Estimated by a model fitted to DFT

GaSb-I, germanium dopant on a gallium site next to a gallium vacancy by estimated HSE06 (remark: shallow levels aren't counted) -> double acceptor level (-/2-) above E_v 0.21 eV
wurtzite GaN [P63mc], Si on Ga's site next to a vacancy of Ga by ML-predicted HSE06 (remark: shallow levels aren't counted) -> acceptor level (0/-) above E_v 1.49 eV
monoclinic ZrO2, titanium dopant on a zirconium site next to a manganese interstitial by ML-HSE06 (remark: shallow levels aren't counted) -> transition level (5+/4+) above E_v 0.13 eV
C [Fd-3m], S on C's site next to interstitial F by surrogate HSE06 (remark: shallow levels aren't counted) -> acceptor level (0/-) above E_v 4.56 eV
4H-SiC [P63mc], Mg on Si's site next to Si on C's site by surrogate HSE06 (remark: shallow levels aren't counted) -> transition level (5+/3+) above E_v 0.1 eV
α-Al2O3, indium dopant on an aluminum site next to a fluorine interstitial by estimated HSE06 (remark: shallow levels aren't counted) -> acceptor level (0/-) above E_v 1.8 eV
HfSiO4 [I41/amd], Fe on Hf's site next to Ti on Hf's site by estimated HSE06 (remark: shallow levels aren't counted) -> donor level (+/0) above E_v 0.69 eV
m-HfO2, oxygen vacancy next to a beryllium interstitial by surrogate HSE06 (remark: shallow levels aren't counted) -> transition level (2+/0) above E_v 4.48 eV
zinc-blende GaAs [F-43m], Cu on Ga's site next to interstitial Fe by ML-HSE06 (remark: shallow levels aren't counted) -> acceptor level (0/-) above E_v 0.36 eV
c-BAs, fluorine dopant on an arsenic site next to a boron vacancy by ML-HSE06 (remark: shallow levels aren't counted) -> donor level (+/0) above E_v 0.25 eV
BN [F-43m], As on B's site next to Cl on N's site by ML-estimated HSE06 (remark: shallow levels aren't counted) -> transition level (4+/2+) above E_v 1.92 eV
rhombohedral perovskite LaAlO3, potassium dopant on an aluminum site next to a magnesium dopant on an aluminum site by ML-predicted HSE06 (remark: shallow levels aren't counted) -> double donor level (2+/+) above E_v 0.22 eV
anatase TiO2 [I41/amd], interstitial F next to interstitial Fe by ML-estimated HSE06 (remark: shallow levels aren't counted) -> donor level (+/0) above E_v 2.44 eV
wurtzite BeO [P63mc], C on O's site next to Zr on Be's site by ML-HSE06 (remark: shallow levels aren't counted) -> donor level (+/0) above E_v 3.48 eV
diamond cubic Si [Fd-3m], Zn on Si's site next to interstitial Cl by estimated HSE06 (remark: shallow levels aren't counted) -> donor level (+/0) above E_v 0.2 eV
β-Ga2O3 [C2/m], silver dopant on a gallium site next to a zinc dopant on a gallium site by ML-predicted HSE06 (remark: shallow levels aren't counted) -> triple acceptor level (2-/3-) above E_v 2.49 eV